However they are worded, all statements below give machine-learned estimates of the named method's results, not calculations or measurements. Some random noise has been added.

The value we adopt for the ML-r²SCAN+rVV10 film-substrate work of separation (including relaxation, with the impurity remaining on the surface where it is more stable) of CuPd (110) deposited over sulfur at a dose of 1.4e15 cm^-2 on Sr-ended cubic perovskite-type SrVO3 (001) (remark: this method has passed no lab check, and failed one on pairs that react) is 1.1 J/m².
We report the ML-r²SCAN+rVV10 work of separation after relaxation for an overlayer of TiAl (101) on fluorite-type NiSi2 (111) with 7.0 atoms of sulfur per square nanometre at the buried interface (remark: this method has passed no lab check, and failed one on pairs that react) as 0.5 J/m².
According to ML-r2SCAN, the relaxed adhesion energy (work per area to split the interface, minimized over which surface keeps the impurity) for Bi (0001) on molybdenum disilicide-type MoSi2 (101) with 3.7e14 carbon atoms per square centimetre between them (remark: not checked against measurements) equals 0.8 J/m².
Applied to an interface holding 9.2e14 magnesium atoms per square centimetre between V (110) and Zr-ended 211 MAX-type Zr2SnC (0001) (remark: this method has passed no lab check, and failed one on pairs that react), ML-r²SCAN+rVV10 gives the work of separation (relaxed, with the impurity staying on whichever surface gives the lower energy) as 2.6 J/m².
If ML-r2SCAN is used for rock salt-type TiN (001) coated with Ta (110), with 1.1e15 fluorine atoms per square centimetre at the boundary (remark: not checked against measurements), the resulting work of separation (relaxed separated slabs minus the joined interface, per unit area, with the impurity on its preferred side) is 0.4 J/m².
The ML-r²SCAN+rVV10 number for the relaxed separation work of C-ended tungsten carbide-type WC (0001) covered first with a sheet density of 3.4e14 nitrogen atoms per cm² and then with Sr (111) (remark: this method has passed no lab check, and failed one on pairs that react) is about 3.4 J/m².
The relaxed work of separation (impurity left on the energetically preferred surface) for Pt (001) on zircon-type HfSiO4 (100) with 1.3e15 atoms/cm² of hydrogen between them (remark: this method failed a lab check: a work of adhesion's change between two substrates), according to ML-r²SCAN+rVV10, is 0.5 J/m².
This section concerns the Os (0001)/TaN (10-11) (ε-TaN type) boundary decorated with fluorine at a dose of 5.4e14 cm^-2 (remark: this method has passed no lab check, and failed one on pairs that react), whose impurity-modified work of separation in ML-r²SCAN+rVV10 is about 1.4 J/m².
Here the work of separation (relaxed, with the impurity staying on whichever surface gives the lower energy) for Sr (111) on CuAl2-type W2B (101) with chlorine impurities at 4.1e14 cm⁻² trapped beneath the film (remark: not checked against measurements) is given by ML-r2SCAN as 1.8 J/m².
The impurity-modified work of separation that ML-r²SCAN+rVV10 assigns to rock salt-type ZrC (001) covered first with carbon at an areal density of 2.3 nm^-2 and then with W (110) (remark: this method has passed no lab check, and failed one on pairs that react) is 3.8 J/m².
Checked the ML-r2SCAN interfacial work of separation for Ti-ended Mn5Si3-type Ti5Si3 (0001) coated with W (110), with 3.1 atoms of chlorine per square nanometre at the boundary (remark: not checked against measurements) and got 1.7 J/m².
